Zn0.3125Cd0.6875Te/Zn0.4375Cd0.5625Te on InAs(001) was studied in ML-HSE06 + SOC (remark: this method failed a lab check), where its conduction-band offset (Zn0.4375Cd0.5625Te minus Zn0.3125Cd0.6875Te) equals 0.10 eV.
AlSb/In0.875Al0.125As on CdSe0.6875Te0.3125(001) was studied in ML-HSE06 + SOC (remark: this method failed a lab check), where its conduction-band offset (In0.875Al0.125As minus AlSb) equals -1.31 eV.
Within ML-HSE06 + SOC, the In0.9375Ga0.0625P/In0.25Al0.75As0.5Sb0.5 interface on GaAs(001) (remark: this method failed a lab check) is found to have a conduction-band offset (In0.25Al0.75As0.5Sb0.5 minus In0.9375Ga0.0625P) of 0.26 eV.
Within ML-HSE06 + SOC, the In0.375Ga0.625As/In0.1875Al0.3125Ga0.5As interface on AlAs0.875P0.125(001) (remark: this method failed a lab check) is found to have a conduction-band offset (In0.1875Al0.3125Ga0.5As minus In0.375Ga0.625As) of 0.47 eV.
Within ML-HSE06 + SOC, AlAs0.25P0.75/Al0.125Ga0.875As on GaAs(001) (remark: this method failed a lab check) is found to have a conduction-band offset (Al0.125Ga0.875As minus AlAs0.25P0.75) of 0.33 eV.
AlAs0.1875Sb0.8125/In0.125Al0.375Ga0.5Sb on AlAs0.125Sb0.875(001) was studied in ML-HSE06 + SOC (remark: this method failed a lab check), where its conduction-band offset (In0.125Al0.375Ga0.5Sb minus AlAs0.1875Sb0.8125) equals -0.02 eV.
In0.5Ga0.5P/In0.4375Al0.5625As on AlP0.6875Sb0.3125(001) was studied in ML-HSE06 + SOC (remark: this method failed a lab check), where its conduction-band offset (In0.4375Al0.5625As minus In0.5Ga0.5P) equals 0.05 eV.
Within ML-HSE06 + SOC, In0.875Al0.125Sb/In0.1875Al0.8125As0.1875Sb0.8125 on In0.875Al0.125Sb(001) (remark: this method failed a lab check) is found to have a conduction-band offset (In0.1875Al0.8125As0.1875Sb0.8125 minus In0.875Al0.125Sb) of 0.43 eV.
the Al0.25Ga0.75N/Mg0.125Zn0.875O interface on GaN(0001) was studied in ML-HSE06 + SOC (remark: this method failed a lab check), where its conduction-band offset (Mg0.125Zn0.875O minus Al0.25Ga0.75N) equals -0.51 eV.
Within ML-HSE06 + SOC, the Ge/Si0.9375Ge0.0625 interface on Si0.5625Ge0.4375(001) (remark: this method failed a lab check) is found to have a conduction-band offset (Si0.9375Ge0.0625 minus Ge) of -0.61 eV.
Within ML-HSE06 + SOC, In0.9375Al0.0625As/Hg0.6875Zn0.3125S0.375Te0.625 on GaSb(110) (remark: this method failed a lab check) is found to have a conduction-band offset (Hg0.6875Zn0.3125S0.375Te0.625 minus In0.9375Al0.0625As) of 0.06 eV.
Within ML-HSE06 + SOC, the Al0.875Ga0.125P0.6875Sb0.3125/MgS0.375Se0.4375Te0.1875 interface on InAs(001) (remark: this method failed a lab check) is found to have a conduction-band offset (MgS0.375Se0.4375Te0.1875 minus Al0.875Ga0.125P0.6875Sb0.3125) of 0.56 eV.
Within ML-HSE06 + SOC, InAs/AlAs0.0625Sb0.9375 on InP(001) (remark: this method failed a lab check) is found to have a conduction-band offset (AlAs0.0625Sb0.9375 minus InAs) of 1.06 eV.
the InAs0.3125P0.6875/In0.5625Ga0.4375As0.8125Sb0.1875 interface on InP(001) was studied in ML-HSE06 + SOC (remark: this method failed a lab check), where its conduction-band offset (In0.5625Ga0.4375As0.8125Sb0.1875 minus InAs0.3125P0.6875) equals -0.14 eV.
Within ML-HSE06 + SOC, the GaAs0.6875Sb0.3125/GaP interface on GaAs(001) (remark: this method failed a lab check) is found to have a conduction-band offset (GaP minus GaAs0.6875Sb0.3125) of -0.05 eV.
Within ML-HSE06 + SOC, GaAs0.4375Sb0.5625/In0.25Ga0.75As on In0.75Al0.25As(001) (remark: this method failed a lab check) is found to have a conduction-band offset (In0.25Ga0.75As minus GaAs0.4375Sb0.5625) of -0.39 eV.
Within ML-HSE06 + SOC, AlSb/In0.5Al0.375Ga0.125As on InAs(001) (remark: this method failed a lab check) is found to have a conduction-band offset (In0.5Al0.375Ga0.125As minus AlSb) of -0.91 eV.
the In0.1875Al0.8125N/Mg0.375Zn0.625O interface on AlN(0001) was studied in ML-HSE06 + SOC (remark: this method failed a lab check), where its conduction-band offset (Mg0.375Zn0.625O minus In0.1875Al0.8125N) equals -0.12 eV.
the In0.1875Ga0.8125As0.75Sb0.25/In0.0625Ga0.9375As0.1875P0.8125 interface on GaP(110) was studied in ML-HSE06 + SOC (remark: this method failed a lab check), where its conduction-band offset (In0.0625Ga0.9375As0.1875P0.8125 minus In0.1875Ga0.8125As0.75Sb0.25) equals 0.55 eV.
Within ML-HSE06 + SOC, the In0.25Al0.75As/In0.8125Al0.1875P interface on GaAs(001) (remark: this method failed a lab check) is found to have a conduction-band offset (In0.8125Al0.1875P minus In0.25Al0.75As) of -0.10 eV.
Si0.875Ge0.125/Al0.5625Ga0.4375As0.5625P0.4375 on GaAs(001) was studied in ML-HSE06 + SOC (remark: this method failed a lab check), where its conduction-band offset (Al0.5625Ga0.4375As0.5625P0.4375 minus Si0.875Ge0.125) equals 0.57 eV.
Within ML-HSE06 + SOC, the Si0.09375Ge0.90625/Si0.25Ge0.75 interface on Si(110) (remark: this method failed a lab check) is found to have a conduction-band offset (Si0.25Ge0.75 minus Si0.09375Ge0.90625) of -0.02 eV.
Within ML-HSE06 + SOC, the In0.125Al0.6875Ga0.1875N/Mg0.375Zn0.625O interface on GaN(0001) (remark: this method failed a lab check) is found to have a conduction-band offset (Mg0.375Zn0.625O minus In0.125Al0.6875Ga0.1875N) of -0.26 eV.
the In0.5Ga0.5Sb/InP interface on InAs(001) was studied in ML-HSE06 + SOC (remark: this method failed a lab check), where its conduction-band offset (InP minus In0.5Ga0.5Sb) equals -0.35 eV.